Si–a-Si0.8B0.2O1.9 interface by ML-r2SCAN with hybrid band edges (remark: a learned potential made the glass; this method failed a lab check) → electron barrier height 3.3 eV
ScTaFe2P2Pb2O12 in P-1, at 300 K by ML-r2SCAN+U → κ_lat without phonon-isotope scattering 1.2 W/(m K)